Surrogate-model predictions:

ML-r²SCAN run on Ga3 Ge1 K1 O6 (P1̄, triclinic) finished: electron polaron binding energy = 145 meV